Task: estimate the ML-r2SCAN with HSE06 band edges result for a cadmium vacancy defect (Vac(Cd)) in Mg2CdZnS4 [I-42m, no. 121] (in the growth regime where the defect forms most readily) (remark: further charges may be stable).
Answer: formation energy with Fermi level in mid gap 2.11 eV

Task: estimate the ML-r2SCAN with HSE06 band edges result for a strontium vacancy defect (Vac(Sr)) in SrHfO3 [Pnma, no. 62] (in the growth regime where the defect forms most readily) (remark: further charges may be stable).
Answer: formation energy with Fermi level in mid gap -0.06 eV